# A fitted model's guesses for known or invented materials (not calculations)

Formula  Space group  Functional  Result
TmB3O6  C2/c  ML-r²SCAN  static dielectric constant 8.5
tetragonal Sr17La5Bi10P8  P-4m2, no. 115  ML-r2SCAN+rVV10  plasma energy ħω_p 1.46 eV